Provenance: each value below was estimated by a machine-learned model emulating the named method, and none was calculated or measured. Some random noise has been added.

For the binding energy (separated minus paired, all defects neutral) of the Ru-on-Ge substitution in the first coordination shell of B occupying one Ge site in Ge (Fd-3m), ML-HSE06 yields about 0.1 eV.
Estimated segregation energy (best interface site versus semiconductor bulk, negative values favour pile-up) for an interface between amorphous La0.9Ga0.1O1.5 and SiGe(001) containing Ga substituting for Si (remark: an idealized interface; a learned potential made the glass) (ML-r2SCAN): 0.3 eV.
For the interfacial segregation energy (energy at the preferred interface site, taking the semiconductor interior as zero) of a single Se atom replacing Ge at an interface site in the ErSi/Ge(001) stack (remark: an idealized interface), ML-r2SCAN yields about -3.0 eV.
For reference, the ML-r2SCAN relaxed separation energy per unit area for SrO-ended SrTiO3(001) (cubic perovskite structure) covered first with 4.9 atoms of Mn per square nanometre and then with Mo(110) (remark: not checked against measurements) is 1.9 J/m².
The value we adopt for the ML-r2SCAN segregation energy (best interface site versus semiconductor bulk, negative values favour pile-up) of a substitutional Mg atom placed at the Hf5Ge3 (Mn5Si3 type)-on-SiGe(110) interface (remark: an idealized interface) is -2.1 eV.
Property: trap binding energy (last interstitial only, all species neutral, positive if trapped); system: a vacant site bordered by two Te in substitutional positions in germanium with Zr at an interstitial site attached; ML-HSE06 value: about 2.11 eV.
